Provenance: each value below was estimated by a machine-learned model emulating the named method, and none was calculated or measured. Some random noise has been added.

In the case of Ru at an interstitial site at an interface site in the TiNi2Ga/Si(001) stack (remark: an idealized interface), the bulk-to-interface segregation energy from ML-r2SCAN is -2.7 eV.
The bulk-to-interface transfer energy (dopant energy at the best interface site minus that in the semiconductor) obtained with ML-r2SCAN for Au at an interstitial site sitting between the Nb4N5 (relaxed from COD 1539323) film and the Si(001) surface (remark: an idealized interface) is -1.3 eV.
The value we adopt for the ML-r2SCAN relaxed adhesion energy (work per area to split the interface, minimized over which surface keeps the impurity) of Zr(0001) on Ti-ended aluminium diboride-type TiB2(0001) with Ti at 12.6 atoms per nm² trapped beneath the film (remark: not checked against measurements) is 3.7 J/m².
ML-r2SCAN work of separation (relaxed separated slabs minus the joined interface, per unit area, with the impurity on its preferred side) for the interface between Cd(0001) and matlockite-type LaOBr(001) containing H at a dose of 2.3e14 cm^-2 (remark: not checked against measurements): about 0.0 J/m².
For the nearest-neighbour pair of Nb at a site normally held by Ge and substitutional B on the Ge site in Ge (Fd-3m), we find the ML-HSE06 neutral-state binding energy to be 1.1 eV.
The ML-r2SCAN data give the relaxed separation work for Ag(111) bonded to Mo-ended Mo2B(001) (CuAl2 structure) with N at 0.92 monolayer coverage in between (remark: not checked against measurements) as 0.6 J/m2.
Within ML-HSE06, the binding energy (neutral pair relative to its separate neutral parts, positive if bound) for one Co atom in place of a host Si atom and the S_i defect on neighbouring sites in SiGe, ordered as zinc blende (the real alloy is random) comes to about 1.42 eV.
Within the ML-HSE06 approximation, the complex binding energy (sum of the two neutral formation energies minus that of the neutral pair) for C occupying one Ge site in the first coordination shell of Pd at a site normally held by Si in SiGe takes the value 0.4 eV.
The ML-HSE06 value of the neutral-interstitial binding energy for silicon containing an extra C atom between lattice sites attached to the vacancy-centred Ge2V cluster is 5.8 eV.
With the ML-HSE06 functional, the pair stabilization energy (energy saved by combining two neutral defects into a neutral complex) for Nb substituting for Zn directly beside substitutional C on the Te site in ZnTe (F-43m) works out to 3.89 eV.
